Predictions of a model fitted to DFT:

Calculations on SnSbSe₃ (11-3) (P2₁/m) with ML-r2SCAN+rVV10 yield a surface energy σ of 0.3 J/m2. Calculations on amorphous Al79P12Zr9 oxide with ML-DFT (r2SCAN) (remark: a learned potential made the glass) yield a dielectric constant κ (static) of 9. With ML-DFT (r2SCAN), we obtain for Hf3Al on amorphous HfSiO4 with 7 O/nm² between them (remark: a learned potential made the glass) a work of separation W_sep without relaxation of 2.1 J/m2. With ML-r2SCAN with hybrid band edges, we obtain for a film of a-N₂O₅ on GaN (remark: a learned potential made the glass; this method failed a lab check) a conduction-edge offset (insulator relative to the semiconductor) of 2.7 eV.